Machine-learned estimates follow: all values approximate what the named method would give, and none is a calculation or measurement. Some random noise has been added.

Property: segregation energy (best interface site versus semiconductor bulk, negative values favour pile-up); system: Cl at an interstitial site at the interface of Rh2Si on Si(110) (remark: an idealized interface); surrogate r2SCAN value: -3.3 eV.
As for the Bi_Si substitutional defect at the Si(001) face beneath a layer of amorphous Al0.6Si0.4O1.7 (remark: an idealized interface; a learned potential made the glass), the bulk-to-interface transfer energy (dopant energy at the best interface site minus that in the semiconductor) with surrogate r2SCAN comes out at -0.76 eV.
As for one Cr atom in an interstitial position where Cd (hcp) meets Si(001) (remark: an idealized interface), the best-site segregation energy with surrogate r2SCAN comes out at -0.8 eV.
Within the surrogate r2SCAN approximation, the segregation energy (best interface site versus semiconductor bulk, negative values favour pile-up) for the Y5Ge3/Si(001) heterointerface hosting the Au_i defect (remark: an idealized interface) takes the value -4.4 eV.
Modelling substitutional N at the buried interface of Cu-covered Si(110) (remark: an idealized interface) with surrogate r2SCAN, one finds that the best-site segregation energy is about -2.0 eV.
The table lists the surrogate r2SCAN energy of segregation (dopant at the optimal interface site minus dopant in the semiconductor) for one B atom in an interstitial position placed at the V3Pd-on-Si(110) interface (remark: an idealized interface) as -3.33 eV.
Estimated dopant segregation energy (positive if the dopant prefers the semiconductor interior to every interface site) for an extra W atom between lattice sites placed at the Ti3Pd5-on-Si(110) interface (remark: an idealized interface) (surrogate r2SCAN): -1.6 eV.
Surrogate r2SCAN segregation energy for CaSi (CrB type) on Si(110) with one Ge atom in place of a host Si atom at the interface (remark: an idealized interface): 0.12 eV.
According to surrogate r2SCAN, the interfacial dopant segregation energy for substitutional Se on the Si site at the junction of EuSi2 and Si(001) (remark: an idealized interface) equals about -4.1 eV.
The surrogate r2SCAN functional places the bulk-to-interface segregation energy for Ga on a host lattice site at the interface that Si(110) forms with Pt7Cu (remark: an idealized interface) at about -0.7 eV.
Q: What is the surrogate r2SCAN interface segregation energy (referenced to the dopant inside the semiconductor, negative if the best interface site attracts it) for an interface between Gd3Si5 and Ge(110) containing P substituting for Ge (remark: an idealized interface)? A: about -1.8 eV.
Density functional theory with surrogate r2SCAN puts the interface segregation energy for substitutional Zn on the Si site where PdH (relaxed from COD 1539199) meets Si(111) (remark: an idealized interface) at -2.3 eV.
The segregation energy (energy change on moving the dopant from inside the semiconductor to its most stable interface site) that surrogate r2SCAN assigns to an interstitial W atom located at the Si(111)/TiCu2Al (relaxed from COD 1541231) boundary (remark: an idealized interface) is -2.4 eV.
